Machine-learning estimates, not calculations

| Formula | Theory | Ideal work of separation [J/m²] |
|---|---|---|
| Ti<sub>5</sub>Se<sub>4</sub>(110)/Bi<sub>3</sub>Se<sub>4</sub>(0001) interface | ML-predicted r²SCAN+rVV10 | 0.72 |
| wurtzite CuI(10-10)/InSe(0001) [P6<sub>3</sub>/mmc] interface | ML-predicted r²SCAN+rVV10 | 0.17 |
| Sn(100)/TiTc(110) interface | ML-predicted r²SCAN+rVV10 | 3.21 |
| ZrTe<sub>2</sub>(0001)/ZrGe(001) interface | ML-predicted r²SCAN+rVV10 | 1.03 |